1. rhombohedral copper cobalt gallium oxide Cu₄Co₃GaO₈ [#166]: ML-r2SCAN+U modulus of rigidity (G) 72 GPa
2. amorphous Hf39Sn32Cu29 oxide: ML-r2SCAN with HSE06's shift (remark: a learned potential made the glass; this method failed a lab check) estimated Tauc-plot optical bandgap 3.6 eV